# Properties predicted by machine learning for known or invented materials (not first-principles results)

orthorhombic Ni14CsGe5Te13 (Amm2, #38) was studied in ML-r2SCAN+rVV10, where its T_lum (film thickness 10 nm) equals 33.9 %.
tetragonal lanthanum zirconium copper antimonide La10ZrCu3Sb2 (I4/mcm, #140) was studied in ML-DFT-r2SCAN, where its transverse elastic wave velocity vt equals 1.63 km s⁻¹.
Within ML-DFT-r2SCAN, orthorhombic barium mercury manganese sulfide BaHgMnS3 (Cmcm, #63) is found to have a TMF of 180 K.
YNd2 (Cmmm) was studied in ML-DFT-r2SCAN, where its DOS at EF equals 1.28 per eV per atom.
Within ML-r2SCAN+rVV10, tetragonal lead lithium oxide PbLiO (P4/nmm, #129) is found to have a cohesion energy calculated with SO coupling of 3.63 eV/atom.
Carbon substituting for sulfur in monoclinic AsS2 (P21, #4) (defect formation energy minimized over growth conditions) was studied in ML-r2SCAN+rVV10 with HSE06 band edges (remark: further charges may be stable), where its formation energy in the 0 charge state with the Fermi level at the valence band maximum equals 2.75 eV.
rhombohedral Mn2Co4GaSn intermetallic (R-3m, #166) was studied in ML-DFT-r2SCAN, where its universal anisotropy equals 0.89.
Within ML-DFT-r2SCAN, tetragonal calcium cesium phosphide Ca2Cs6P5 (I4/mmm, #139) is found to have an interband imaginary permittivity ε″ at 1.5 eV of 0.62.
Within ML-DFT-r2SCAN, tetragonal MgAg2Zn4 intermetallic (I4/mmm, #139) is found to have a single-crystal elastic constant C13 of 60 GPa.
monoclinic potassium lithium lanthanum sulfide K3Li2La5S10 (C2/c, #15) was studied in ML-r2SCAN+rVV10, where its cv at 298 K equals 0.409 kJ/(kg K).
Within ML-DFT-r2SCAN, tetragonal magnesium nickel arsenide MgNi4As2 (P42/mnm, #136) is found to have a single-crystal elastic constant C66 of 54.6 GPa.
Within ML-r2SCAN shifted to the HSE06 gap, orthorhombic B2CrO6 (Pban, #50) is found to have an estimated absorption onset relative to the band gap of 0.099 eV.
tetragonal CsKS2H2 (I4/m, #87) was studied in ML-r2SCAN+SOC, where its linear spin-splitting coefficient for holes equals 0.0000 eV Å.
orthorhombic calcium niobium oxide CaNb2O4 (Imma, #74) was studied in ML-DFT-r2SCAN, where its m_pol (holes) equals 1.15 mₑ.
Within ML-r2SCAN+rVV10, LuGdCCl2 (P3m1) is found to have a splitting between the lowest and second-lowest conduction bands of 2.68 eV.
cubic Co12Pt17 intermetallic (I-43m, #217) was studied in ML-DFT-r2SCAN, where its small-sphere absorption in water over the 700–1350 nm range equals 3.15 μm²/μm³.